Machine-learning estimates for known or invented materials (not calculations):

ML-r²SCAN shifted to the HSE06 gap gives orthorhombic Rb$_{8}$Pa$_{7}$NbTe$_{7}$O$_{45}$ (Imma, orthorhombic) a refractive index at 589 nm of 1.94.
ML-r²SCAN+U shifted to the HSE06 gap gives rhombohedral La$_{2}$HgCoO$_{6}$ (R$\bar{3}$, rhombohedral) a refractive index at 589 nm of 3.17.
ML-r²SCAN+U shifted to the HSE06 gap gives rhombohedral Li$_{16}$Mn$_{8}$Fe$_{7}$GeO$_{32}$ (R$\bar{3}$m, rhombohedral) a refractive index at 589 nm of 2.28.
ML-r²SCAN shifted to the HSE06 gap predicts that tetragonal Li$_{3}$AsO$_{4}$ (P4$_{1}$22, tetragonal) has a refractive index at 589 nm of 1.69.